Output of a DFT surrogate for known or invented materials (not calculations)

According to ML-r2SCAN, the (010) surface of Zn4OF6 in P212121 has an E_vac − E_VBM of 7.38 eV.
According to ML-r2SCAN, a (20-1)-oriented WAs₂O₇ surface in No. 5 has an E_vac − E_VBM of 7.92 eV.
At the ML-r2SCAN+rVV10 level, a (221)-oriented Mg₁₆Te₄Se₇SO₄ surface in No. 35 shows an E_vac − E_VBM of 5.48 eV.
According to ML-r2SCAN+rVV10, a (001)-oriented PbSbTeSeI surface in No. 13 has an E_vac − E_VBM of 5.54 eV.